Calculated results with some random noise added

approximate HSE06 predicts that the C-on-O substitution directly beside one Si atom in place of a host Zr atom in monoclinic ZrO2 in P21/c has a E(+3/+2) − E_VBM of 3.24 eV.